Surrogate-model predictions for materials that may not exist.

When OsRhAs [P-62m, #189] is calculated with ML-r²SCAN, the formation energy from the elements is -0.04 eV atom⁻¹.
We ran ML-r²SCAN on C3H4N4O [P2_1/c, #14] and found that its static k value is 4.28.
When the (0001) face of Ni3Co3Ti2 [P6_3/mmc, #194] is calculated with ML-RPBE, the adsorption energy of atomic chlorine at the GGA-RPBE level is -1.64 eV.
When the NbRh3/β-Ga2O3 (-201) contact is calculated with ML-r²SCAN, the interfacial energy is 1.67 J/m2.
We ran ML-r²SCAN on the (100) face of C15H13N3 [P2_1, #4] and found that its surface energy γ is 0.03 J/m2.
We ran ML-r²SCAN on the (211) surface of AtMg11Ag [I4/mmm] and found that its surface energy γ is 0.64 J/m2.
When the (0001) face of Zr6TlNa2N9 [P-31m, #162] is calculated with ML-PBEsol, the VBM depth below vacuum is 2.65 eV.
When the (112) face of Ba3HgTe4 [P1, #1] is calculated with ML-r²SCAN, the VBM depth below vacuum is 4.63 eV.